{"compound": "amorphous Ga–Sb–Se (24 at.% Ga, 20 at.% Sb and 56 at.% Se)", "method": "ML-r²SCAN+D3", "remark": "a learned potential made the glass", "estimated Eg (without band tails) [eV]": 1.7}
{"compound": "trigonal NaCaGa3P4", "space_group": "P-3m1, #164", "method": "ML-r2SCAN meta-GGA", "shear modulus [GPa]": 40}
{"compound": "amorphous Ta–Ge–As–Se (7 at.% Ta, 45 at.% Ge, 17 at.% As and 31 at.% Se)", "method": "ML-r²SCAN+rVV10", "remark": "a learned potential made the glass", "E-modulus [GPa]": 43}
{"compound": "BaYAl2Zn4Cu", "space_group": "P1", "method": "ML-DFT (PBEsol)", "room-temperature resistivity [μΩ-cm]": 34}